# Learned estimates of DFT results (not simulated directly)

Calculations on Ca₄O₄In (#87) with ML-r²SCAN yield a predicted band gap Eg of 0.00 eV. Calculations on a-As₁₃Ge₂₃Se₉Si₁₅Te₄₀ with an ML model of a learned potential yield a density ρ of 4.66 g/cc. Calculations on a neutral vacancy on the U sublattice (VU) in U₂Fe₃Si₅ (#15) (U-rich) with ML-r²SCAN yield a formation energy E_f of 3.02 eV. Calculations on (Mo,Ta)Ox-inserted amorphous SiO₂/HfO₂ (inserted cations: 50% Mo, 50% Ta) with ML-r²SCAN (remark: a learned potential made the glass; this method failed a lab check; the HfO2 is largely crystalline) yield a Vt shift of -0.286 V.